ML-r2SCAN+U predicts that a (0001)-oriented surface of BaSr(SO<sub>4</sub>)<sub>2</sub> (space group P-3m1) (from the bulk band edges) has a CBM depth below vacuum of -0.81 eV.
ML-r2SCAN predicts that Zr<sub>8</sub>In<sub>3</sub>Si<sub>4</sub>Ge (space group Cmmm) has an interband ε<sub>2</sub> at 0.75 eV of 37.2.
ML-r2SCAN gives Ba7Li16Ca (space group P63/mmc) a bulk resistivity times mean free path along the axis where the product is largest of 53 ×10⁻¹⁶ Ω m².
ML-r2SCAN gives Y3Co7Ga2 (space group R-3m) an interband ε<sub>2</sub> at 0.5 eV of 78.
ML-r2SCAN predicts that intermetallic ZrPdAl<sub>5</sub> (space group P4/mmm) has an interband ε<sub>2</sub> at 1.25 eV of 20.5.
ML-r2SCAN+rVV10 predicts that intermetallic CrRu<sub>6</sub>W<sub>10</sub> (space group P1) has an E of 387 GPa.
ML-r2SCAN gives LaHf3GaCo3Rh4 (space group F-43m) a R(550 nm) of 49.3 %.
ML-r2SCAN predicts that ZnIn<sub>5</sub>Ga<sub>5</sub>B (zinc indium gallium boride) (space group P-3m1) has a density of states at the Fermi level of 0.345 per eV per atom.
ML-r2SCAN predicts that intermetallic ScAuAl (space group P-62m) has an interband ε<sub>2</sub> at 1.25 eV of 34.3.
ML-r2SCAN+rVV10 predicts that RbAgLaCl<sub>5</sub> (rubidium silver lanthanum chloride) (space group C2/c) has a ρ<sub>calc</sub> of 3.32 g/cc.
ML-r2SCAN+rVV10 gives BiOF (space group P4/nmm) a first moment of the normalized phonon density of states of 223 1/cm.
ML-r2SCAN predicts that Ca<sub>7</sub>Sc<sub>3</sub>In<sub>2</sub>Ga<sub>14</sub>Ir<sub>7</sub>Rh<sub>7</sub> (space group C2/m) has a CIELAB lightness of 78.2.